These calculated values have been blurred a little, so none is exact.

Property: binding energy (positive if they attract) (between neutral defects); system: Be on Ga's site next to interstitial H in wurtzite GaN (P63mc); approximate hybrid DFT (HSE06) value: 4.0 eV.
Going by approximate DFT (r2SCAN), the migration barrier (in all three dimensions) for O migration by the interstitial mechanism in Au (Fm-3m, fcc) should be about 0.49 eV.
The approximate hybrid DFT (HSE06) result for the metastable transition level below conduction band (+1/0) of substitutional C on the N site adjacent to substitutional C on the N site in sinoite (Si2N2O) is about 6.02 eV.
Note that the approximate r²SCAN (VASP, unrelaxed, k points: 3) shift of the electron barrier for the B-doped a-Ti0.50Si0.50/Si contact (wide-cell sample 1, dopant on Si site 1 in plane 3, with 4 Si neighbors) is 0.26 eV.
In approximate HSE06 + SOC, the segregation energy from the bulk associated with the Sn-doped a-Ti0.50Si0.50/Si contact (wide-cell sample 7, dopant on Si site 1 in plane 3, with 4 Si neighbors) is about 0.21 eV.
The predicted segregation energy (from the interior of AlAs) for Sc in place of Al or Ga at the interface of AlAs on GaAs(001) (1.56×10¹⁴ per cm²), using approximate hybrid DFT (HSE06), is about 0.06 eV.
Method: approximate hybrid DFT (HSE06); property: metastable transition level below conduction band (-1/-2); structure: a H interstitial defect adjacent to substitutional Si on the La site in A-type La2O3; value: 1.50 eV.
Density functional theory with approximate DFT (r2SCAN) puts the free energy of segregation to grain boundaries for the W(Ir) alloy at 600 K at -2.0 eV.
Using approximate DFT (r2SCAN), we find that the free energy of segregation to grain boundaries for Cu in Al at 600 K is -0.69 eV.
The entry for interstitial Sn diffusion in β-Ga2O3 (C2/m, #12, +2 charge state) records the approximate hybrid DFT (HSE06) migration barrier (along [0 1 0]) as about 1.3 eV.
The short answer is that the approximate hybrid DFT (HSE06) partition energy (inside Si0.5Ge0.5 less inside Si) for the oxygen interstitial defect at the interface formed by Si0.5Ge0.5 on the (110) face of silicon (1.19 × 10¹⁴ atoms per square centimeter) (remark: the alloy is an ordered stand-in) is about -0.2 eV.
As for the Si-doped Ir Σ5(310) GB (interstitial site 1), the segregation energy per defect with approximate DFT (r2SCAN) comes out at about -1.15 eV.
Our approximate r²SCAN+rVV10 with HSE06 band edges estimate of the conduction offset (film less substrate) for F-43m GaP(110) on F-43m LiZnP(110) is 0.39 eV.
In approximate PBE0, the transition level above valence band (+1/0) associated with a H interstitial defect adjacent to substitutional Ti on the Al site in α-Al2O3 is about 4.09 eV.
In approximate hybrid DFT (HSE06), the binding energy (positive if they attract) (between neutral defects) associated with Ga on Sn's site next to a vacancy of O in rutile SnO2 (P42/mnm) is 2.9 eV.
If approximate PBE0 is used for substitutional Y on the Zr site adjacent to substitutional P on the Si site in zircon (ZrSiO4), the resulting transition level above valence band (0/-2) is 5.88 eV.
Approximate r²SCAN with HSE06 band edges predicts the hole barrier for YPt3 on AlGaN2(000-1) (remark: this method failed its lab check) to be about 2.39 eV.
System: substitutional Ti on the Ga site adjacent to substitutional C on the O site in monoclinic Ga2O3; functional: approximate DFT (r2SCAN); lowest energy found relative to the nearest pair (charge -1, 3.64 Å apart): 0.16 eV.
